Surrogate-model predictions

crystal, method, remark, work of separation [J/m2]
Pa-3 PdAs2(100) on P-4m2 InGaSb2(001) [zincblende (100)], ML-r²SCAN+rVV10, this method failed a lab check: work of separation, 0.96
Fm-3m Ni(100) on I4/mmm Sr4As2O(101), ML-r²SCAN+rVV10, this method failed a lab check: work of separation, 1.79
In(001) [I4/mmm]/Ca(111) [Fm-3m] stack, ML-r²SCAN+rVV10, -, 1.64
I4/mcm Zr2Si(001) on P63/mmc Hf(0001), ML-r²SCAN+rVV10, -, 3.63
NbN(10-11) [P-6m2]/C(111) [Fd-3m] stack, ML-r²SCAN+rVV10, this method failed a lab check: work of separation, 5.33
NbAu2(10-11) [P6/mmm]/Tc(0001) [P63/mmc] stack, ML-r²SCAN+rVV10, -, 4.15
TiN(100) [Fm-3m]/Zr2InN(10-10) [P63/mmc] stack, ML-r²SCAN+rVV10, -, 1.23
YCo5(10-10) [P6/mmm]/TiRe(100) [Pm-3m] stack, ML-r²SCAN+rVV10, -, 5.31
Pm-3n Nb3Te(110) on P63/mmc Ti(0001), ML-r²SCAN+rVV10, -, 4.57
CuZn(110) on NbSi2(0001) (C40 structure), ML-r²SCAN+rVV10, "this method has passed no lab check, and failed one on pairs that react", 3.15
HfO2(100) (polar orthorhombic hafnia structure)–Ce(111) interface, ML-r²SCAN+rVV10, this method failed a lab check: a work of adhesion's change between two substrates, 2.05
P63/mmc Be(10-10) on Pmn21 Te2SO7(010), ML-r²SCAN+rVV10, this method failed a lab check: work of separation, 0.66